Machine-learning estimates, not calculations

When Tl(0001) on Si-ended W5Si3(110) (W5Si3 structure) is calculated with ML-predicted r2SCAN+rVV10 (remark: this method has passed no lab check, and failed one on pairs that react), the work of interfacial separation per unit area is 1.17 J/m^2. We ran ML-predicted r2SCAN+rVV10 on P6/mmm NbB2(10-11) on Fm-3m NiSi2(110) and found that its interface separation energy is 2.49 J/m^2.